Estimates, from a fitted model

Columns: ML-estimated energy of formation [eV/at.]; ML-estimated incompressibility [GPa]; ML-estimated average volume per atom [Å³]; ML-estimated room-temperature thermal conductivity [W/(m K)]
LaMn2, -0.03 55 20.3 3.41
Rb3Zr3H6N7, -0.80 43 14.25 2.12
In₀.₇Pd₁.₃, -0.58 140 16.19 30.5
tellurium disulfide (TeS₂), 0.00 16 26.2 1.79
Nb₀.₈Sb₀.₂O₀.₉₆, -2.19 170 13.66 9.4
divanadium nitride (V₂N), -0.95 260 10.57 31.6
HfGa₆Te₁₁, -0.58 29 31.1 1.07
ScAgS₂, -1.43 69 19.86 1.37